| crystal | space group | functional | reflectance at a wavelength of 450 nm [%] |
|---|---|---|---|
| CrZr<sub>4</sub> | R-3m | ML-r²SCAN | 54.3 |
| Zn<sub>4</sub>Ag<sub>4</sub>Sr | I4/m | ML-r²SCAN | 67.5 |